ML estimates (not first-principles results)

Within ML-r2SCAN, orthorhombic ZrGe3 (space group Cmcm) is found to have a vibrational free energy (50 K) of 30.5 meV/atom.